Estimated by a model fitted to DFT

| crystal | functional | remark | work of separation [J/m²] |
|---|---|---|---|
| rock-salt PaAs (100) covered by α2-Ti3Al (0001) | ML-r²SCAN+rVV10 | - | 2.88 |
| η′-Cu6Sn5 (110) covered by hexagonal Re (0001) | ML-r²SCAN+rVV10 | - | 3.03 |
| Pnma CaTiO3(100) on P2/c GdTaO4(001) | ML-r²SCAN+rVV10 | - | 1.62 |
| rutile-type GeO2 (110)–La (001) interface | ML-r²SCAN+rVV10 | this method failed a lab check: a work of adhesion's change between two substrates | 2.62 |